Estimates, from a fitted model

Columns: ML-estimated forbidden gap [electron volts]; ML-estimated formation enthalpy [eV/atom]
Hg<sub>2.85</sub>Cd<sub>0.15</sub>AsSe<sub>4</sub>I | 2.09 -0.25
LaCrO2.14N0.86 | 1.57 -2.55
Lu<sub>2</sub>MgPdO<sub>6</sub> | 2.17 -2.76
AsCrS<sub>3</sub> | 1.12 -0.54
Rb<sub>2</sub>ZrAg<sub>2</sub>Te<sub>4</sub> | 1.73 -0.86
Cs<sub>2</sub>Sn<sub>4</sub>O<sub>9</sub> | 3.34 -1.97
Ru<sub>0.95</sub>Re<sub>0.05</sub>Se<sub>1.92</sub> | 0.86 -0.56
Pb<sub>3</sub>Te<sub>4</sub>O<sub>11</sub> | 3.52 -1.21
RbZn0.09W1.91O6 | 3.21 -2.26
BaLi<sub>2</sub>GeO<sub>4</sub> | 5.62 -2.53
K<sub>2</sub>Re<sub>3</sub>C<sub>2</sub>S<sub>5</sub>N<sub>2</sub> | 2.31 -0.44
FeCl<sub>0.12</sub>I<sub>2.88</sub>O<sub>9</sub> | 2.20 -0.55
In<sub>0.9</sub>B<sub>0.1</sub>N | 1.20 -0.14
La<sub>1.4</sub>Nd<sub>0.6</sub>Mn<sub>2</sub>Se<sub>2</sub>O<sub>3</sub> | 1.44 -2.51
Cu2NF | 1.70 -0.31
Pr<sub>0.06</sub>Ho<sub>0.94</sub>CrO<sub>3</sub> | 3.22 -3.22